Estimates, from a fitted model

Each compound, then its ML-estimated volume modulus [GPa]
Cd$_3$Ru$_2$Br$_{12}$, 17.0
Im$\bar{3}$m Ti$_{0.62}$V$_{0.38}$, 117
MgFe2Se3, 42.8
Al$_{0.66}$Ga$_{0.34}$PO$_4$, 34.5
GdCoO$_3$, 177
Yb$_3$P$_{14}$, 61
Fm$\bar{3}$m Mg$_{0.33}$Fe$_{0.67}$O, 155
Mo2Ge2C, 193
HgAl$_2$O$_4$, 178
NaMnBi3F12, 57
SnSb$_2$O$_4$, 44.9
K$_2$BeSO$_5$, 42.2
Pd$_{0.28}$Pt$_{0.72}$, 261
Ni$_2$Ti$_3$Li, 110
Hf$_{0.2}$V$_{2.8}$Sn$_{0.9}$, 153
BaSr(SiO3)2, 77
As$_4$Ba$_8$Cl$_6$O$_{11}$, 40.1
SrMg$_4$V$_2$Ge$_2$O$_{14}$, 100
Fd$\bar{3}$m AgCdZn$_2$H$_7$, 33.5
TeSb$_3$Br, 30.6
Si$_6$S$_{11}$, 17.7
Nb0.2Mo0.8, 245
P4/nmm ScTiS, 107
CoN$_2$, 230
FeAg$_2$, 105
Sc$_3$GaO$_6$, 189
Li$_{15}$P$_4$, 31.0
P2/m Pr$_3$AuO$_6$, 136
Pb0.9975Nb0.0025Se, 52
MoCuBiO, 102
P6$_3$/mmc Si$_{0.27}$Ti$_3$Ge$_{0.73}$C$_2$, 179
Dy$_3$Ni$_4$Sn$_4$, 99